These calculated values have been blurred a little, so none is exact.

Modelling a substitutional C impurity neighboring a Ni interstitial in c-elemental silicon with approximate HSE06, one finds that the binding energy E_b (> 0 is attractive) for Fermi energy at the valence band edge is 0.2 eV.
The approximate HSE06 prediction for the binding energy E_b (> 0 is attractive) for Ta_W¹⁻ + H_i¹⁺ → (Ta_W-H_i)⁰ of a Ta-for-W substitution neighboring a H interstitial in 2H-tungsten(IV) selenide (P63/mmc, no. 194) is 0.50 eV.
For interstitial O neighboring interstitial O in baddeleyite (zirconium oxide), approximate HSE06 gives the binding energy E_b (> 0 is attractive) for Fermi energy at mid-gap as about -0.5 eV.
Modelling Cu on Zn's site next to N on O's site in wurtzite ZnO (P63mc) with approximate PBE0, one finds that the binding energy E_b (> 0 is attractive) for Cu_Zn⁰ + N_O¹⁻ → (Cu_Zn-N_O)¹⁻ is -0.1 eV.
The approximate HSE06 number for the binding energy E_b (> 0 is attractive) for Fermi energy at the conduction band edge of a Zr-for-Sc substitution neighboring a H interstitial in cubic scandium(III) oxide is about 0.18 eV.
The table lists the approximate PBE0 binding energy E_b (> 0 is attractive) for Al_Zr¹⁺ + H_i¹⁺ → (Al_Zr-H_i)²⁺ for Al on Zr's site next to interstitial H in monoclinic ZrO2 (P21/c) (remark: the host may rearrange around Al_Zr–H_i(+2); the host may rearrange around Al_Zr(+1)) as about 0.1 eV.
The predicted binding energy E_b (> 0 is attractive) for In_Hf¹⁻ + Lu_Hf¹⁻ → (In_Hf-Lu_Hf)²⁻ for an In-for-Hf substitution neighboring a Lu-for-Hf substitution in m-hafnium dioxide, using approximate r2SCAN, is about -0.65 eV.
We consider a Li-for-Ga substitution neighboring a Sn-for-Ga substitution in beta-gallia (C2/m, no. 12), for which the approximate HSE06 binding energy E_b (> 0 is attractive) for Li_Ga¹⁺ + Sn_Ga¹⁺ → (Li_Ga-Sn_Ga)²⁺ is -0.51 eV.
Note that the approximate HSE06 binding energy E_b (> 0 is attractive) for In_Ga⁰ + N_O⁴⁺ → (In_Ga-N_O)⁴⁺ for an In-for-Ga substitution neighboring a N-for-O substitution in β-gallia (remark: In_Ga–N_O(+4) can rearrange into a lower defect; In_Ga–N_O(+4) has rearranged away from the named sites; In_Ga–N_O(+4) may not be converged; the host may rearrange around In_Ga–N_O(+4)) is -1.9 eV.
Approximate HSE06 | In on Ga's site next to Mn on Ga's site in wurtzite GaN (P63mc) | binding energy E_b (> 0 is attractive) for Fermi energy at the conduction band edge | about -0.04 eV
In approximate HSE06, the binding energy E_b (> 0 is attractive) for Al_Si¹⁻ + N_C¹⁺ → (Al_Si-N_C)⁰ associated with an Al-for-Si substitution neighboring a N-for-C substitution in 3C-carborundum (F-43m, no. 216) is about 1.02 eV.
Approximate r2SCAN binding energy E_b (> 0 is attractive) for Ge_Ga¹⁺ + H_i¹⁺ → (Ge_Ga-H_i)²⁺ for Ge on Ga's site next to interstitial H in wurtzite GaN (P63mc): about -0.47 eV.
For a system consisting of an Y-for-Al substitution neighboring an Al vacancy defect in wurtzite aluminium nitride (remark: Y_Al–v_Al can rearrange into a lower defect; v_Al can rearrange into a lower defect), the approximate r2SCAN binding energy E_b (> 0 is attractive) for Y_Al⁰ + Vac_Al³⁻ → (Y_Al-Vac_Al)³⁻ is 0.56 eV.
For Sc on Al's site next to Sc on Al's site in wurtzite AlN (P63mc), the binding energy E_b (> 0 is attractive) for Fermi energy at mid-gap at the approximate HSE06 level of theory is 0.21 eV.
The table lists the approximate HSE06 binding energy E_b (> 0 is attractive) for Fermi energy at mid-gap for a N-for-O substitution neighboring a H interstitial in rutile tin(IV) oxide as 1.06 eV.
